Estimated by a model fitted to DFT

monoclinic HfO2 (P21/c), Sc on Hf's site next to Si on Hf's site by estimated HSE06 => Eb (neutral defects, energy released on pairing) 0.68 eV